Approximate values from a learned model for possibly hypothetical materials:

formula & symmetry & case & method & result \\
\hline
zinc gallium sulfide (ZnGa2S4) & P-1 & temperature: 300 & ML-r²SCAN+rVV10 & mean κ_lat at 300 K with no phonon–isotope scattering (r2SCAN phonon BTE) 12.2 W/m-K \\
Ca3Te2MoN6O3 & P1 & at 300 K & ML-r²SCAN & isotope-pure lattice thermal conductivity (LTC) 2.42 W/m-K \\
LaAlF6 & R-3m & temp. 300 K & ML-r²SCAN & isotope-pure lattice thermal conductivity (LTC) 3.02 W/m-K \\
Al3Ag2As3Se4 & P-4m2 & temperature: 300 & ML-r²SCAN+rVV10 & mean κ_lat at 300 K with no phonon–isotope scattering (r2SCAN phonon BTE) 1.41 W/m-K \\
ZnBe3Te4 & P-43m & temperature: 300 & ML-r²SCAN+rVV10 & mean κ_lat at 300 K with no phonon–isotope scattering (r2SCAN phonon BTE) 31.1 W/m-K \\
GePb3Se4O16 & R3 & - & ML-r²SCAN & mean κ_lat at 300 K with no phonon–isotope scattering (r2SCAN phonon BTE) 0.77 W/m-K \\
BaLaAgS3 & C2/m & - & ML-r²SCAN & mean κ_lat at 300 K with no phonon–isotope scattering (r2SCAN phonon BTE) 1.29 W/m-K \\
iron mononitride (FeN) & P63mc & temperature: 300 & ML-r²SCAN & mean κ_lat at 300 K with no phonon–isotope scattering (r2SCAN phonon BTE) 105 W/m-K \\
Cs4BiSbCl12 & I41/amd & at 300 K & ML-r²SCAN+rVV10 & isotope-pure lattice thermal conductivity (LTC) 0.39 W/m-K \\
Gd3TcO7 & C2221 & temp. 300 K & ML-r²SCAN & isotope-pure lattice thermal conductivity (LTC) 2.56 W/m-K \\
Rb4Cu2BiAs & Amm2 & temperature: 300 & ML-r²SCAN+rVV10 & mean κ_lat at 300 K with no phonon–isotope scattering (r2SCAN phonon BTE) 0.58 W/m-K \\